PbTiO₃/CaZrO₃ heterostructure, strained to PbZr₀.₇₅Ti₀.₂₅O₃ (001) by an ML model of a dielectric-dependent hybrid+SOC (remark: this method failed a lab check) -> valence band discontinuity ΔEv (positive if higher in PbTiO₃) 1.45 eV
β-Ga2O3/β-AlGaO3 on β-AlIn0.5Ga0.5O3(−201) by an ML model of a dielectric-dependent hybrid+SOC (remark: this method failed a lab check) -> valence band discontinuity ΔEv (positive if higher in β-Ga₂O₃) 0.16 eV
LaInO₃/La₀.₅Y₀.₅LuO₃ heterostructure, strained to Ba₀.₅Sr₀.₅HfO₃ (001) by an ML model of a dielectric-dependent hybrid+SOC (remark: this method failed a lab check) -> valence band discontinuity ΔEv (positive if higher in LaInO₃) -0.23 eV
β-Al1.5In0.25Ga0.25O3/β-Al1.25In0.25Ga0.5O3 on β-Ga2O3(010) by an ML model of a dielectric-dependent hybrid+SOC (remark: this method failed a lab check) -> valence band discontinuity ΔEv (positive if higher in β-Al₁.₅In₀.₂₅Ga₀.₂₅O₃) -0.05 eV
Y0.5Bi0.5Al0.5Lu0.5O3/SrZr0.75Sn0.25O3 on Ba0.5Sr0.5ZrO3(001) by an ML model of a dielectric-dependent hybrid+SOC (remark: this method failed a lab check) -> valence band discontinuity ΔEv (positive if higher in Y₀.₅Bi₀.₅Al₀.₅Lu₀.₅O₃) 1.25 eV
Sr₀.₅Pb₀.₅TiO₃/SrSn₀.₅Ti₀.₅O₃ heterostructure, strained to LSAT (001) by an ML model of a dielectric-dependent hybrid+SOC (remark: this method failed a lab check) -> valence band discontinuity ΔEv (positive if higher in Sr₀.₅Pb₀.₅TiO₃) 1.63 eV
Ba0.5Pb0.5HfO3/PbSnO3 on KTaO3(001) by an ML model of a dielectric-dependent hybrid+SOC (remark: this method failed a lab check) -> valence band discontinuity ΔEv (positive if higher in Ba₀.₅Pb₀.₅HfO₃) 0.10 eV
BaZrO₃/Ba₀.₅Pb₀.₅SnO₃ heterostructure, strained to PbTiO₃ (001) by an ML model of a dielectric-dependent hybrid+SOC (remark: this method failed a lab check) -> valence band discontinuity ΔEv (positive if higher in BaZrO₃) -0.33 eV
β-(Al₀.₂₅Ga₀.₇₅)₂O₃/β-Al₀.₂₅In₀.₂₅Ga₁.₅O₃ heterostructure, strained to β-Al₀.₅In₀.₂₅Ga₁.₂₅O₃ (2̄01) by an ML model of a dielectric-dependent hybrid+SOC (remark: this method failed a lab check) -> valence band discontinuity ΔEv (positive if higher in β-Al₀.₅Ga₁.₅O₃) -0.10 eV
β-Al₀.₂₅In₀.₅Ga₁.₂₅O₃/β-(Al₀.₇₅Ga₀.₂₅)₂O₃ heterostructure, strained to β-In₀.₅Ga₁.₅O₃ (2̄01) by an ML model of a dielectric-dependent hybrid+SOC (remark: this method failed a lab check) -> valence band discontinuity ΔEv (positive if higher in β-Al₀.₂₅In₀.₅Ga₁.₂₅O₃) 0.53 eV
SrHfO₃/Sr₀.₅Pb₀.₅ZrO₃ heterostructure, strained to SrHf₀.₂₅Sn₀.₇₅O₃ (001) by an ML model of a dielectric-dependent hybrid+SOC (remark: this method failed a lab check) -> valence band discontinuity ΔEv (positive if higher in SrHfO₃) -1.34 eV
β-AlGaO₃/β-Al₁.₅In₀.₂₅Ga₀.₂₅O₃ heterostructure, strained to β-Al₁.₅In₀.₅O₃ (2̄01) by an ML model of a dielectric-dependent hybrid+SOC (remark: this method failed a lab check) -> valence band discontinuity ΔEv (positive if higher in β-AlGaO₃) 0.01 eV
β-Al0.25In0.25Ga1.5O3/β-Al0.5In0.5GaO3 on β-Al0.5Ga1.5O3(010) by an ML model of a dielectric-dependent hybrid+SOC (remark: this method failed a lab check) -> valence band discontinuity ΔEv (positive if higher in β-Al₀.₂₅In₀.₂₅Ga₁.₅O₃) -0.21 eV
K₀.₅Na₀.₅Ta₀.₇₅Nb₀.₂₅O₃/BaHf₀.₂₅Ti₀.₇₅O₃ heterostructure, strained to PbSnO₃ (001) by an ML model of a dielectric-dependent hybrid+SOC (remark: this method failed a lab check) -> valence band discontinuity ΔEv (positive if higher in K₀.₅Na₀.₅Ta₀.₇₅Nb₀.₂₅O₃) 0.04 eV
β-(Al₀.₇₅In₀.₂₅)₂O₃/β-AlIn₀.₂₅Ga₀.₇₅O₃ heterostructure, strained to β-Al₀.₇₅Ga₁.₂₅O₃ (001) by an ML model of a dielectric-dependent hybrid+SOC (remark: this method failed a lab check) -> valence band discontinuity ΔEv (positive if higher in β-Al₁.₅In₀.₅O₃) -0.08 eV
β-Al₁.₂₅In₀.₅Ga₀.₂₅O₃/β-AlIn₀.₂₅Ga₀.₇₅O₃ heterostructure, strained to β-Ga₂O₃ (010) by an ML model of a dielectric-dependent hybrid+SOC (remark: this method failed a lab check) -> valence band discontinuity ΔEv (positive if higher in β-Al₁.₂₅In₀.₅Ga₀.₂₅O₃) -0.07 eV
LaScO₃/La₀.₅Bi₀.₅In₀.₅Y₀.₅O₃ heterostructure, strained to K₀.₅Ag₀.₅NbO₃ (001) by an ML model of a dielectric-dependent hybrid+SOC (remark: this method failed a lab check) -> valence band discontinuity ΔEv (positive if higher in LaScO₃) -0.81 eV
β-Al0.5Ga1.5O3/β-Al0.5In0.5GaO3 on β-Al1.5In0.25Ga0.25O3(−201) by an ML model of a dielectric-dependent hybrid+SOC (remark: this method failed a lab check) -> valence band discontinuity ΔEv (positive if higher in β-Al₀.₅Ga₁.₅O₃) -0.50 eV
Sr₀.₅Ca₀.₅HfO₃/KTa₀.₂₅Nb₀.₇₅O₃ heterostructure, strained to La₀.₅Bi₀.₅Ga₀.₇₅In₀.₂₅O₃ (001) by an ML model of a dielectric-dependent hybrid+SOC (remark: this method failed a lab check) -> valence band discontinuity ΔEv (positive if higher in Sr₀.₅Ca₀.₅HfO₃) -0.26 eV
BiAl₀.₇₅Sc₀.₂₅O₃/NaSbO₃ heterostructure, strained to Sr₀.₅Pb₀.₅Zr₀.₇₅Ge₀.₂₅O₃ (001) by an ML model of a dielectric-dependent hybrid+SOC (remark: this method failed a lab check) -> valence band discontinuity ΔEv (positive if higher in BiAl₀.₇₅Sc₀.₂₅O₃) 1.13 eV
CaSn₀.₅Ti₀.₅O₃/AgTaO₃ heterostructure, strained to BiAl₀.₂₅Sc₀.₇₅O₃ (001) by an ML model of a dielectric-dependent hybrid+SOC (remark: this method failed a lab check) -> valence band discontinuity ΔEv (positive if higher in CaSn₀.₅Ti₀.₅O₃) -1.06 eV
BiScO₃/AgNbO₃ heterostructure, strained to SrTiO₃ (001) by an ML model of a dielectric-dependent hybrid+SOC (remark: this method failed a lab check) -> valence band discontinuity ΔEv (positive if higher in BiScO₃) 0.04 eV
BaZr₀.₂₅Ti₀.₇₅O₃/LaLuO₃ heterostructure, strained to Ba₀.₅Pb₀.₅SnO₃ (001) by an ML model of a dielectric-dependent hybrid+SOC (remark: this method failed a lab check) -> valence band discontinuity ΔEv (positive if higher in BaZr₀.₂₅Ti₀.₇₅O₃) -0.20 eV
β-Al₀.₅In₀.₂₅Ga₁.₂₅O₃/β-AlIn₀.₂₅Ga₀.₇₅O₃ heterostructure, strained to β-Ga₂O₃ (010) by an ML model of a dielectric-dependent hybrid+SOC (remark: this method failed a lab check) -> valence band discontinuity ΔEv (positive if higher in β-Al₀.₅In₀.₂₅Ga₁.₂₅O₃) 0.18 eV
La₀.₅Bi₀.₅AlO₃/LaAl₀.₇₅Lu₀.₂₅O₃ heterostructure, strained to LaGa₀.₅Sc₀.₅O₃ (001) by an ML model of a dielectric-dependent hybrid+SOC (remark: this method failed a lab check) -> valence band discontinuity ΔEv (positive if higher in La₀.₅Bi₀.₅AlO₃) -0.08 eV
NaTaO₃/PbZrO₃ heterostructure, strained to BiAl₀.₅Sc₀.₅O₃ (001) by an ML model of a dielectric-dependent hybrid+SOC (remark: this method failed a lab check) -> valence band discontinuity ΔEv (positive if higher in NaTaO₃) -1.30 eV
LaAl₀.₂₅Sc₀.₇₅O₃/BiScO₃ heterostructure, strained to PbSn₀.₅Ti₀.₅O₃ (001) by an ML model of a dielectric-dependent hybrid+SOC (remark: this method failed a lab check) -> valence band discontinuity ΔEv (positive if higher in LaAl₀.₂₅Sc₀.₇₅O₃) -0.90 eV
Ca0.5Pb0.5Zr0.25Hf0.75O3/KTaO3 on BiScO3(001) by an ML model of a dielectric-dependent hybrid+SOC (remark: this method failed a lab check) -> valence band discontinuity ΔEv (positive if higher in Ca₀.₅Pb₀.₅Zr₀.₂₅Hf₀.₇₅O₃) 1.02 eV
β-AlSc0.25Ga0.75O3/β-AlGaO3 on β-Al0.75Ga1.25O3(001) by an ML model of a dielectric-dependent hybrid+SOC (remark: this method failed a lab check) -> valence band discontinuity ΔEv (positive if higher in β-AlSc₀.₂₅Ga₀.₇₅O₃) -0.03 eV
β-(Al₀.₇₅In₀.₂₅)₂O₃/β-AlGaO₃ heterostructure, strained to β-Al₀.₅Ga₁.₅O₃ (010) by an ML model of a dielectric-dependent hybrid+SOC (remark: this method failed a lab check) -> valence band discontinuity ΔEv (positive if higher in β-Al₁.₅In₀.₅O₃) -0.23 eV
Ba0.5Pb0.5Hf0.75Ge0.25O3/BaSn0.25Ti0.75O3 on KTa0.75Nb0.25O3(001) by an ML model of a dielectric-dependent hybrid+SOC (remark: this method failed a lab check) -> valence band discontinuity ΔEv (positive if higher in Ba₀.₅Pb₀.₅Hf₀.₇₅Ge₀.₂₅O₃) 0.56 eV
LaScO₃/NaTaO₃ heterostructure, strained to La₀.₅Y₀.₅Al₀.₅Lu₀.₅O₃ (001) by an ML model of a dielectric-dependent hybrid+SOC (remark: this method failed a lab check) -> valence band discontinuity ΔEv (positive if higher in LaScO₃) 0.25 eV